trigonal Li₁₀Rb₂K₃Cs₅S₁₀ (P-3m1) by ML-r2SCAN+rVV10 => estimated VBM–CBM gap 2.92 eV
triclinic Nb₃MoP₆O₂₄ (P1) by ML-r2SCAN+U => m_e* 7.2 m_e